Compound; Method; Gibbs energy of GB segregation [eV]
mercury in molybdenum at 500 K; ML-r²SCAN; -1.31
tellurium in nickel at 700 K; ML-r²SCAN; -0.92
Sc in Al at 400 K; ML-r²SCAN; -0.40
technetium in gold at 600 K; ML-r²SCAN; -0.10
Co in hcp Co at 400 K; ML-r²SCAN; -0.11
Pt impurity in HCP Co at T = 900 K; ML-r²SCAN; -0.24
arsenic in copper at 500 K; ML-r²SCAN; -0.62
In in Cu at 450 K; ML-r²SCAN; -0.57
antimony in nickel at 850 K; ML-r²SCAN; -0.72
calcium in titanium at 400 K; ML-r²SCAN; -0.36
copper in gold at 500 K; ML-r²SCAN; -0.14
potassium in rhodium at 650 K; ML-r²SCAN; -1.72